# Estimates from a network trained on simulations for materials that may not exist (not calculations)

Q: What does ML-DFT-r2SCAN give for V3La on amorphous SiO2 (remark: a learned potential made the glass; this method failed a lab check)?
A: The metal gate effective work function is 3.1 eV.

Q: What does ML-DFT-r2SCAN give for a crystalline Ta3Mn electrode on a-ZrO2 (remark: a learned potential made the glass)?
A: The unrelaxed W_sep is 3.7 J/m^2.

Q: What does ML-HSE06 + SOC give for GaSb/Al0.8125Ga0.1875Sb on a (001) Zn0.125Cd0.875Se substrate (remark: this method failed a lab check)?
A: The VBM of GaSb relative to Al0.8125Ga0.1875Sb is 0.4 eV.

Task: estimate the ML-r2SCAN+rVV10 with HSE06 band edges result for rock-salt MgO (100) on a rhombohedral Ga2O3 (10-11) substrate.
Answer: VBM of MgO relative to Ga2O3 1.2 eV

Task: estimate the ML-DFT-r2SCAN result for Er2Ni2O7 (erbium nickel oxide) in Fd-3m, #227.
Answer: incompressibility 222 GPa

Q: What does ML-DFT-r2SCAN give for Nb28Zn9Ga3Si7Ge5 in P4/mcc, #124?
A: The incompressibility is 176 GPa.

Q: What does ML-r2SCAN with hybrid band edges give for amorphous Si0.9Be0.1Se1.9 on GaN (remark: a learned potential made the glass; this method failed a lab check)?
A: The electron tunneling barrier is 1.8 eV.

Q: What does ML-DFT-r2SCAN give for Be3N2 (beryllium nitride) in Pn-3m, #224?
A: The heat of formation is -1.0 eV atom⁻¹.

Q: What does ML-HSE06 + SOC give for In0.5Al0.5As0.3125P0.6875/Cd0.25Mg0.75S on a (001) GaAs substrate (remark: this method failed a lab check)?
A: The CBM of Cd0.25Mg0.75S relative to In0.5Al0.5As0.3125P0.6875 is -0.1 eV.

Task: estimate the ML-HSE06 + SOC result for InAs0.1875P0.8125/Zn0.375Cd0.625S on a (001) AlP0.875Sb0.125 substrate (remark: this method failed a lab check).
Answer: CBM of Zn0.375Cd0.625S relative to InAs0.1875P0.8125 -0.1 eV

Task: estimate the ML-DFT-r2SCAN result for PtY on amorphous SiO2 (remark: a learned potential made the glass).
Answer: unrelaxed W_sep 1.8 J/m^2

Task: estimate the ML-HSE06 + SOC result for Hg0.3125Cd0.6875S0.125Te0.875/In0.5Al0.5Sb on a (001) AlAs0.125Sb0.875 substrate (remark: this method failed a lab check).
Answer: VBM of Hg0.3125Cd0.6875S0.125Te0.875 relative to In0.5Al0.5Sb -0.4 eV

Task: estimate the ML-DFT-r2SCAN result for CrP2Se2SO12(10-14) surface in R-3m, #166 (from the bulk band edges).
Answer: ionisation energy 7.1 eV

Q: What does ML-DFT-r2SCAN give for intermetallic Ni4CuZn7 in P-1, #2?
A: The modulus of rigidity is 50 GPa.

Q: What does ML-HSE06 + SOC give for ZnS0.9375Se0.0625/Al0.625Ga0.375As0.9375Sb0.0625 on GaAs(001) (remark: this method failed a lab check)?
A: The VBM of ZnS0.9375Se0.0625 relative to Al0.625Ga0.375As0.9375Sb0.0625 is -1.2 eV.

Q: What does ML-DFT-r2SCAN give for Al3Pd on amorphous HfO2 with 2 O/nm² between them (remark: a learned potential made the glass)?
A: The unrelaxed W_sep is 2.7 J/m^2.